Surrogate-model predictions

CrSb(10-10) [P63/mmc] deposited on SrZnF4(101) [I41/a] was studied in ML-estimated r²SCAN+rVV10 (remark: this method failed a lab check: work of separation), where its work of interfacial separation equals 0.85 J/m^2.
Within ML-estimated r²SCAN+rVV10, Pnma LaYO3(001) on F-43m ScNiBi(110) is found to have a work of interfacial separation of 2.06 J/m^2.